Surrogate-model predictions

At the ML-estimated r²SCAN level, the tantalum–vacancy pair moving on the gallium sublattice in wurtzite GaN (charge state -1) shows a migration barrier of 2.63 eV.